- RhRuHf in P$\bar{6}$2m: ML-r²SCAN width of hyperbolic range 0.000 eV